Values estimated by a neural network for real and hypothetical materials (not simulated directly)

a-In₀.₈₇Te₀.₁Ge₀.₀₃O₁.₅₆₅ / ML-r²SCAN+rVV10 (remark: a learned potential made the glass) / Young's modulus 99 GPa
a-Se₄₈Te₅₂ / ML-r²SCAN+rVV10 (remark: a learned potential made the glass) / Young's modulus 16.6 GPa
a-Ag₃₄S₆₆ / ML-r²SCAN+rVV10 (remark: a learned potential made the glass) / Young's modulus 31.7 GPa
amorphous Si62B18C9N11 at 2.537 g/cm³ / ML-r²SCAN+rVV10 (remark: a learned potential made the glass) / Young's modulus 159 GPa
a-Ge₉Hf₃₀Te₅₁Zn₁₀ / ML-r²SCAN+rVV10 (remark: a learned potential made the glass) / Young's modulus 42.4 GPa
a-C₁₃H₁₁K₇₆ (2.513 g/cc) / ML-r²SCAN+rVV10 (remark: a learned potential made the glass) / Young's modulus 31.2 GPa
amorphous Mg33Se67 / ML-r²SCAN+rVV10 (remark: a learned potential made the glass) / Young's modulus 32.4 GPa
amorphous Ta63P18C14La5 oxide / ML-r²SCAN+rVV10 (remark: a learned potential made the glass) / Young's modulus 74 GPa
a-Ge₄₂In₁₁P₁₀Se₃₇ / ML-r²SCAN+rVV10 (remark: a learned potential made the glass) / Young's modulus 42.0 GPa
a-Sn₀.₇₅Zn₀.₁₉Zr₀.₀₆O₁.₈₁ / ML-r²SCAN+rVV10 (remark: a learned potential made the glass) / Young's modulus 125 GPa
amorphous La38Hf35Te19Ta8 oxide / ML-r²SCAN+rVV10 (remark: a learned potential made the glass) / Young's modulus 83 GPa
a-Zr₀.₆₅Si₀.₃₅OxNy (N/(N+O) = 0.44) / ML-r²SCAN+rVV10 (remark: a learned potential made the glass) / Young's modulus 142 GPa
amorphous Hf74Si15Al11 oxynitride with 48% N / ML-r²SCAN+rVV10 (remark: a learned potential made the glass) / Young's modulus 163 GPa
a-P₁₆S₄₈Si₃₆ / ML-r²SCAN+rVV10 (remark: a learned potential made the glass) / Young's modulus 20.3 GPa
a-La₀.₉₁Lu₀.₀₉O₁.₅ / ML-r²SCAN+rVV10 (remark: a learned potential made the glass) / Young's modulus 77 GPa
a-Si₀.₇₇Al₀.₂₃OxNy (N/(N+O) = 0.45) / ML-r²SCAN+rVV10 (remark: a learned potential made the glass) / Young's modulus 162 GPa
amorphous La45Ti30H25 at 2.495 g/cm³ / ML-r²SCAN+rVV10 (remark: a learned potential made the glass) / Young's modulus 60 GPa
a-Se₁₃Si₈₇ / ML-r²SCAN+rVV10 (remark: a learned potential made the glass) / Young's modulus 82 GPa
Co₇₃Fe₁₈Hf₉ amorphous alloy / ML-r2SCAN (remark: a learned potential made the glass; the modulus is about 15% above a fully relaxed glass's) / Young's modulus 155 GPa
amorphous Ni53Zr29B18 / ML-r2SCAN (remark: a learned potential made the glass; the modulus is about 15% above a fully relaxed glass's) / Young's modulus 124 GPa
a-Si₀.₈₃B₀.₁₇OxNy (N/(N+O) = 0.44) / ML-r²SCAN+rVV10 (remark: a learned potential made the glass) / Young's modulus 130 GPa
amorphous Al45Ba37Hf18 oxide / ML-r²SCAN+rVV10 (remark: a learned potential made the glass) / Young's modulus 72 GPa
a-Si₀.₆₇B₀.₁₉Ba₀.₁₄OxNy (N/(N+O) = 0.51) / ML-r²SCAN+rVV10 (remark: a learned potential made the glass) / Young's modulus 98 GPa
a-As₃₉Sb₅Sn₁₈Te₃₈ / ML-r²SCAN+rVV10 (remark: a learned potential made the glass) / Young's modulus 25.6 GPa